Learned estimates of DFT results for real and hypothetical materials.

formula  functional  remark  static dielectric constant
melt-quenched amorphous Sn0.29As0.32Se0.39  ML-r²SCAN  a learned potential made the glass  25
melt-quenched amorphous Ti0.4La0.29Si0.2Zr0.11O1.855  ML-r²SCAN  a learned potential made the glass  20
amorphous Mo47Hf41Si12 oxynitride with 13% N  ML-r²SCAN  a learned potential made the glass  16
melt-quenched amorphous Al0.68Zr0.27Hf0.05O1.66  ML-r²SCAN  a learned potential made the glass  13
melt-quenched amorphous Ta0.6In0.4O2.1  ML-r²SCAN  a learned potential made the glass  18
melt-quenched amorphous BiHfOxNy (Bi:Hf = 66:34, O:N = 63:37)  ML-r²SCAN  a learned potential made the glass  27
melt-quenched amorphous La0.48Zr0.35Nb0.17O1.845  ML-r²SCAN  a learned potential made the glass  24
melt-quenched amorphous Ti0.11Sb0.19P0.53S0.17  ML-r²SCAN  a learned potential made the glass  23